# Approximate values from a learned model for materials that may not exist (not simulated directly)

We ran ML-r²SCAN on ScRu5Al4 in No. 123 and found that its Pugh's ratio B/G is 2.09.